ML-r2SCAN gives K₅Zn₂As₂P (No. 11) a constant-volume specific heat (Cv, 298 K) of 0.47 J g⁻¹ K⁻¹.
ML-r2SCAN gives Ba₃ZrSnO₆ (No. 9) a constant-volume specific heat (Cv, 298 K) of 0.33 J g⁻¹ K⁻¹.
ML-r2SCAN gives RbLi₂P (No. 59) a constant-volume specific heat (Cv, 298 K) of 0.65 J g⁻¹ K⁻¹.
ML-r2SCAN predicts that ScBiO₄ (No. 14) has a constant-volume specific heat (Cv, 298 K) of 0.37 J g⁻¹ K⁻¹.
ML-r²SCAN+U gives MnSn(PO₄)₂ (No. 11) a constant-volume specific heat (Cv, 298 K) of 0.55 J g⁻¹ K⁻¹.
ML-r2SCAN predicts that HoIn2O4Br (P4/mmm) has a constant-volume specific heat (Cv, 298 K) of 0.30 J g⁻¹ K⁻¹.
ML-r2SCAN gives Sr₂LaPt₃ (No. 63) a constant-volume specific heat (Cv, 298 K) of 0.16 J g⁻¹ K⁻¹.
ML-r2SCAN predicts that CaMg₃SiN₄ (No. 88) has a constant-volume specific heat (Cv, 298 K) of 0.80 J g⁻¹ K⁻¹.
ML-r2SCAN predicts that YIrSc (Pnma) has a constant-volume specific heat (Cv, 298 K) of 0.22 J g⁻¹ K⁻¹.
ML-r2SCAN gives HfFeGe₄Os₃ (No. 216) a constant-volume specific heat (Cv, 298 K) of 0.19 J g⁻¹ K⁻¹.
ML-r2SCAN gives BaMg₃O₄ (No. 31) a constant-volume specific heat (Cv, 298 K) of 0.56 J g⁻¹ K⁻¹.
ML-r2SCAN gives CaYAgSe₂S (No. 63) a constant-volume specific heat (Cv, 298 K) of 0.33 J g⁻¹ K⁻¹.
ML-r2SCAN predicts that Ta₈NiBi₄ (No. 148) has a constant-volume specific heat (Cv, 298 K) of 0.13 J g⁻¹ K⁻¹.
ML-r2SCAN predicts that Sr3O (P-31m) has a constant-volume specific heat (Cv, 298 K) of 0.35 J g⁻¹ K⁻¹.
ML-r2SCAN gives Cu₄B₂ON₄ (No. 64) a constant-volume specific heat (Cv, 298 K) of 0.54 J g⁻¹ K⁻¹.
ML-r²SCAN+rVV10 gives KRb₂H₂F (No. 4) a constant-volume specific heat (Cv, 298 K) of 0.53 J g⁻¹ K⁻¹.
ML-r2SCAN predicts that CaZnAsF (No. 129) has a constant-volume specific heat (Cv, 298 K) of 0.46 J g⁻¹ K⁻¹.
ML-r2SCAN gives KNa3Li12Si4O16 (I4/m) a constant-volume specific heat (Cv, 298 K) of 1.1 J g⁻¹ K⁻¹.
ML-r²SCAN+rVV10 predicts that Ca₃AsGe (No. 14) has a constant-volume specific heat (Cv, 298 K) of 0.44 J g⁻¹ K⁻¹.
ML-r²SCAN+U predicts that Na₇LiV₁₂O₃₂ (No. 4) has a constant-volume specific heat (Cv, 298 K) of 0.75 J g⁻¹ K⁻¹.
ML-r2SCAN gives Ni5Sn8Ge12Pd9Rh6 (P-6m2) a constant-volume specific heat (Cv, 298 K) of 0.26 J g⁻¹ K⁻¹.
ML-r2SCAN gives Ba₅PC₅ (No. 12) a constant-volume specific heat (Cv, 298 K) of 0.29 J g⁻¹ K⁻¹.
ML-r2SCAN predicts that iron diarsenide (No. 58) has a constant-volume specific heat (Cv, 298 K) of 0.33 J g⁻¹ K⁻¹.
ML-r2SCAN gives MoBe3 (R-3m) a constant-volume specific heat (Cv, 298 K) of 0.56 J g⁻¹ K⁻¹.
ML-r2SCAN gives MnBi₂Se₄ (No. 227) a constant-volume specific heat (Cv, 298 K) of 0.22 J g⁻¹ K⁻¹.
ML-r²SCAN+U predicts that Nd2CoMnO6 (P21/c) has a constant-volume specific heat (Cv, 298 K) of 0.40 J g⁻¹ K⁻¹.
ML-r2SCAN gives ZnAg₂S₂O₉ (No. 15) a constant-volume specific heat (Cv, 298 K) of 0.49 J g⁻¹ K⁻¹.
ML-r2SCAN predicts that Nd₂Ag₂Cd (No. 65) has a constant-volume specific heat (Cv, 298 K) of 0.20 J g⁻¹ K⁻¹.
ML-r²SCAN+rVV10 gives SrCuScTe₂S (No. 63) a constant-volume specific heat (Cv, 298 K) of 0.30 J g⁻¹ K⁻¹.
ML-r2SCAN predicts that Li₆HfSnO₇ (No. 14) has a constant-volume specific heat (Cv, 298 K) of 0.63 J g⁻¹ K⁻¹.
ML-r2SCAN gives KLiNbOF₅ (No. 33) a constant-volume specific heat (Cv, 298 K) of 0.75 J g⁻¹ K⁻¹.
ML-r2SCAN predicts that LaScO₄ (No. 13) has a constant-volume specific heat (Cv, 298 K) of 0.48 J g⁻¹ K⁻¹.